{"formula": "InPt2Pr(001) slab", "sg": "Pnma", "xc": "ML-r²SCAN", "surface energy γ [J m-2]": 1.12}
{"formula": "cubic ZrO2(110) on an orthorhombic ZrGeTe4(010) substrate", "xc": "ML-r²SCAN+rVV10 with HSE06 band edges", "valence band offset Ev(ZrO2) − Ev(ZrGeTe4) [eV]": -2.17}
{"formula": "Sc2YNa3S6", "sg": "C2/m", "xc": "ML-r²SCAN", "electron effective mass m* [m₀]": 0.72}
{"formula": "ReNbSb(201) slab", "sg": "Pmma", "xc": "ML-r²SCAN", "work function [eV]": 4.34}
{"formula": "Cu4Zn2AlMg", "sg": "Fddd", "xc": "ML-r²SCAN", "ΔHf [eV per atom]": -0.12}
{"formula": "ErTaO4 gate dielectric on 1L WSe2", "xc": "ML-r²SCAN with hybrid band edges", "remark": "a learned potential made the glass; this method failed a lab check; 4f levels left out", "conduction band offset (CBO, ErTaO4 relative to WSe2) [eV]": 1.33}
{"formula": "amorphous Al23.7Mg12.9Si5O58.4", "xc": "ML-r²SCAN", "remark": "a learned potential made the glass", "per-atom formation energy [eV per atom]": -3.03}
{"formula": "Cd2HgCaS4", "sg": "P21/c", "xc": "ML-r²SCAN", "r2SCAN high-frequency relative permittivity": 5.31}
{"formula": "La6SiNi2Rh6", "sg": "Pm", "xc": "ML-r²SCAN", "modulus of elasticity in shear [GPa]": 20.0}
{"formula": "Y3Sc2Al4In3O3", "sg": "P4/mmm", "xc": "ML-r²SCAN", "intraband plasma frequency [eV]": 3.62}
{"formula": "In2Zr3Hf2(0001) slab", "sg": "R-3m", "xc": "ML-r²SCAN", "work function [eV]": 4.09}
{"formula": "Zn2I5F(11-2) slab", "sg": "C2/c", "xc": "ML-r²SCAN", "ionization potential (IP) [eV]": 6.27}
{"formula": "Hf3GeO8", "sg": "I-42m", "case": "Zr on Hf's site", "xc": "ML-r²SCAN with HSE06 band edges", "remark": "further charges may be stable", "(+1/0) level relative to the valence band maximum [eV]": 0.75}
{"formula": "HfO2–crystalline Mo3AlC4 interface", "xc": "ML-r²SCAN", "remark": "a learned potential made the glass", "unrelaxed W_sep [J m-2]": 1.96}
{"formula": "monoclinic Nb2O5(111) on a cubic Mg3NF3(100) substrate", "xc": "ML-r²SCAN+rVV10 with HSE06 band edges", "valence band offset Ev(Nb2O5) − Ev(Mg3NF3) [eV]": -1.41}
{"formula": "BeCd2Te3", "sg": "P21/c", "xc": "ML-r²SCAN and r²SCAN+rVV10", "ε(0)": 10.4}
{"formula": "InBe3BP4", "sg": "P-43m", "xc": "ML-HSEsol", "high-frequency dielectric constant": 9.3}
{"formula": "Ga3Si8Sn21Rh8(131) slab", "sg": "C2/m", "xc": "ML-PBEsol", "work function [eV]": 4.40}
{"formula": "amorphous Zn43Ge31Cr26 oxide", "xc": "ML-r²SCAN+rVV10", "remark": "a learned potential made the glass", "mass per unit volume [g/cm3]": 4.86}
{"formula": "Ir4Cr6S15", "sg": "P212121", "case": "paired Cr-on-S and S-on-Cr antisites, charge: 0", "xc": "ML-r²SCAN+rVV10", "defect formation energy E_form of a closely spaced antisite pair [eV]": 4.72}
{"formula": "potassium trihydrogen selenite", "sg": "Pbcn", "xc": "ML-r²SCAN+rVV10", "electron effective mass m* [m₀]": 1.89}
{"formula": "amorphous B29Si9.2O61.8", "xc": "ML-r²SCAN+rVV10", "remark": "a learned potential made the glass", "E [GPa]": 31.7}
{"formula": "GaBiO3", "sg": "R-3c", "case": "(01-12) surface, from the bulk band edges", "xc": "ML-HSE06", "ionization potential (IP) [eV]": 5.74}
{"formula": "Ba3Sb2O8", "sg": "R-3m", "case": "(0001) surface", "xc": "an ML model of the study of adsorption in HSE06 (starting from r²SCAN's structures)", "adsorption energy E_ads of CO calculated with the HSE06 hybrid functional [eV]": -0.31}
{"formula": "amorphous Zr23.3La17.6O31.3N27.8", "xc": "ML-r²SCAN with HSE06's shift", "remark": "a learned potential made the glass; this method failed a lab check", "predicted optical band gap (Tauc) [eV]": 3.02}
{"formula": "CaSnO3/YLuO3 heterojunction, pseudomorphic on KTaO3(001)", "xc": "an ML model of a dielectric-dependent hybrid + spin-orbit coupling", "remark": "this method failed a lab check", "conduction band offset Ec(YLuO3) − Ec(CaSnO3) [eV]": 2.87}
{"formula": "SbAlTe3", "sg": "R-3", "case": "Te vacancy, in the growth that favours it most", "xc": "ML-r²SCAN+rVV10 with HSE06 band edges", "remark": "further charges may be stable", "formation energy with the Fermi level at midgap [eV]": 1.64}
{"formula": "potassium trifluoroberyllate", "sg": "P212121", "xc": "ML-r²SCAN", "ε(0)": 5.33}
{"formula": "SnGeRu2Se4O4(100) slab", "sg": "P-1", "case": "from the bulk band edges", "xc": "ML-r²SCAN+U", "ionization potential (IP) [eV]": 5.68}
{"formula": "interface between NbIr3 and ZnO(10-10)", "xc": "ML-r²SCAN with HSE06 band edges", "remark": "this method failed a lab check", "n-SBH [eV]": -0.03}
{"formula": "CaO gate dielectric on Si", "xc": "ML-r²SCAN with hybrid band edges", "remark": "a learned potential made the glass; this method failed a lab check", "conduction band offset (CBO, CaO relative to Si) [eV]": 1.05}
{"formula": "PdAgGaLa", "sg": "P4/mmm", "xc": "ML-r²SCAN", "modulus of elasticity in shear [GPa]": 21.1}